Task: estimate the ML-r2SCAN shifted to the HSE06 gap result for Mg3VO4 (space group P63/mmc, #194).
Answer: birefringence in the long-wavelength limit 0.082

Task: estimate the ML-r2SCAN with HSE06 band edges result for a chlorine-on-sulfur substitution in Ir2S3 (diiridium trisulfide) (space group Pbcn, #60) (growth conditions most conducive to defect formation) (remark: further charges may be stable).
Answer: defect formation energy ΔHD,q (q = +1, EF = EV) 0.96 eV

Q: What does ML-r2SCAN with HSE06 band edges give for a carbon-on-oxygen substitution in Bi9VO16 (space group P4/n, #85) (growth conditions most conducive to defect formation) (remark: further charges may be stable)?
A: The defect formation energy ΔHD,q (q = +1, EF = EV) is 3.20 eV.

Q: What does ML-r2SCAN+rVV10 shifted to the HSE06 gap give for FeReO4Br (space group Pmn21)?
A: The optical birefringence at 589 nm is 0.094.

Q: What does ML-r2SCAN+rVV10 give for P63mc ZnO(11-20) on Pc Ag2ZnSiS4(010), fit 2?
A: The interface dipole barrier is -0.64 eV.

Task: estimate the ML-r2SCAN result for ZrVRu2 (space group Fm-3m, #225).
Answer: transport spin polarization 3 %

Q: What does ML-r2SCAN shifted to the HSE06 gap give for BaCeF6 (space group Fm-3m, #225)?
A: The η_max of an ideal 0.5 μm thick solar cell (direct transitions only) is 0.0 %.

Task: estimate the ML-r2SCAN+rVV10 result for B0.62La0.38O0.96N0.36 glass (remark: a learned potential made the glass).
Answer: cation coordination number (mean) 4.73